Surrogate-model predictions

[estimated HSE06] monoclinic HfO2 (space group P21/c), nearest-neighbour configuration of a single Ta atom replacing Hf and As on the Hf sublattice (remark: shallow levels aren't counted): location of ε(+2/0) above the valence band edge = 3.1 eV
[ML-estimated HSE06] sinoite (Si2N2O), nearest-neighbor pair of a Ni_i interstitial and Hf replacing a Si atom: neutral complex dissociation energy = 0.5 eV
[ML-predicted HSE06] beta-Si3N4 (space group P63/m), Zr_Si-H_i complex: binding energy (positive if they attract) (Fermi level at the valence band's top) = 0.31 eV
[surrogate HSE06] wurtzite AlN, Ca on Al's site next to interstitial N: binding energy of the complex formed via Ca_Al(0) + N_i(+2) → Ca_Al–N_i(+2) = 1.77 eV
[ML-estimated HSE06] β-Ga2O3, B_Ga-Mn_i pair (remark: shallow levels aren't counted): depth of the +1/0 level below the CBM = 0.45 eV
[ML-r2SCAN] silicon, Ga_Si + V_Si complex in the -2 charge state: migration barrier = 1.18 eV
[ML-HSE06] HfZrO4 (space group Pc), nearest-neighbor pair of a missing hafnium atom and a hafnium vacancy, an ordered alloy (remark: shallow levels aren't counted): E(-6/-8) − E_VBM = 2.57 eV
[estimated HSE06] α-quartz GeO2 (space group P3121), substitutional Si on the Ge site next to substitutional Sn on the Ge site: binding energy at E_F = mid-gap = 0.05 eV
[ML-estimated HSE06] wurtzite GaN (space group P63mc), single N interstitial and a single Cr interstitial on neighbouring sites: binding energy (positive if they attract) (Cr_i(+2) + N_i(+1) → Cr_i–N_i(+3)) = 0.26 eV
[ML-estimated HSE06] rhombohedral LaAlO3, complex of Si in place of one O atom and a Sn_La substitution: reaction energy gain for Si_O(0) + Sn_La(+1) → Si_O–Sn_La(+1) = 1.56 eV
[ML-estimated r2SCAN] SiC, N(C) diffusing via V(C) carrying total charge +1, 4H: hopping barrier for long-range diffusion = 3.91 eV
[ML-predicted HSE06] zinc-blende CdTe (space group F-43m), complex of a Br atom occupying a Te site and a H_i interstitial: binding energy (positive if they attract) (Br_Te(+1) + H_i(+1) → Br_Te–H_i(+2)) = -0.04 eV
[ML-estimated HSE06] MgO (space group Fm-3m), vacancy of O next to interstitial Co: defect-pair binding energy for v_O(+2) + Co_i(+2) → v_O–Co_i(+4) = -1.46 eV
[ML-estimated HSE06] monoclinic ZrO2, Be_Zr-Na_Zr complex (remark: shallow levels aren't counted): +1/0 transition level relative to the CBM (downward) = 4.52 eV
[ML-estimated HSE06] wurtzite BeO, As substituting for O in the first coordination shell of interstitial Na (remark: shallow levels aren't counted): charge transition level (+1/0) below the conduction band minimum = 6.68 eV
[ML-HSE06] wurtzite ZnO, nearest-neighbor pair of nitrogen substituting for oxygen and carbon in place of one oxygen atom (remark: shallow levels aren't counted): thermodynamic charge transition level (+1/-1) from the valence band = 1.96 eV
[ML-predicted HSE06] α-Al2O3, nearest-neighbour pair of the C_i defect and the F_i defect (remark: shallow levels aren't counted): transition level for 0/-1 relative to the VBM = 4.4 eV
[surrogate HSE06] diamond, Fe_i defect paired with the Be-on-C substitution at nearest-neighbour distance: binding energy (positive if they attract) (Be_C(0) + Fe_i(+1) → Be_C–Fe_i(+1)) = 4.53 eV
[ML-estimated HSE06] α-quartz SiO2 (space group P3221), Lu on the Si site paired with a Zn_Si substitution: fixed-charge binding energy for Lu_Si(0) + Zn_Si(0) → Lu_Si–Zn_Si(0) = 1.9 eV
[ML-estimated HSE06] zinc-blende InP (space group F-43m), first-neighbour pair formed by F occupying one P site and the Li interstitial: stabilization energy of the pair in F_P(+2) + Li_i(+1) → F_P–Li_i(+3) = -0.48 eV
[ML-predicted HSE06] SiGe, ordered as zinc blende (the real alloy is random), Pd_Ge-Cu_i complex (remark: shallow levels aren't counted): transition level above valence band (+1/0) = 0.29 eV
[estimated HSE06] zircon-type HfSiO4, complex of a Ge_Hf substitution and a S atom occupying an O site (remark: shallow levels aren't counted): thermodynamic charge transition level (0/-2) from the valence band = 5.07 eV
[ML-predicted HSE06] zinc-blende ZnS (space group F-43m), Y on Zn's site next to interstitial vanadium (V, which isn't a vacancy) (remark: shallow levels aren't counted): double donor level (+/2+) above Ev = 2.28 eV
[ML-estimated HSE06] 2H-WSe2, As on Se's site next to a vacancy of Se: E_B (neutral) = 0.28 eV
[surrogate HSE06] rutile SnO2 (space group P42/mnm), Si in place of one Sn atom beside a B atom occupying a Sn site (remark: shallow levels aren't counted): depth of the +1/0 level below the CBM = 2.08 eV
[surrogate HSE06] bixbyite In2O3, complex of S in place of one O atom and a Na interstitial: binding energy associated with S_O(0) + Na_i(+1) → S_O–Na_i(+1) = 0.06 eV
[surrogate HSE06] zinc-blende GaP (space group F-43m), nearest-neighbor pair of a Si_P substitution and Ba in place of one Ga atom: binding energy (positive if they attract) (Ba_Ga(-1) + Si_P(-1) → Ba_Ga–Si_P(-2)) = -0.56 eV
[surrogate HSE06] zinc-blende BAs, nearest-neighbour configuration of substitutional As on the B site and a single Te atom replacing As: binding energy (positive if they attract) (As_B(0) + Te_As(+1) + e⁻ → As_B–Te_As(0)) = 0.39 eV
[estimated HSE06] diamond-cubic Ge (space group Fd-3m), B substituting for Ge and one Sr atom in place of a host Ge atom on neighbouring sites (remark: shallow levels aren't counted): transition level above valence band (-1/-2) = 0.6 eV
[ML-HSE06] SnO, interstitial Mo carrying total charge +4, tetragonal: hopping barrier for long-range diffusion = 1.27 eV
[estimated r2SCAN] Sc2O3 (space group Ia-3), interstitial Ge diffusion, bixbyite, charge +2: kinetic barrier to long-range diffusion = 1.69 eV
[ML-estimated HSE06] bulk hexagonal BN, 1NN complex of C occupying one B site with substitutional P on the N site (remark: shallow levels aren't counted): E_C − ε(+1/0) = 2.1 eV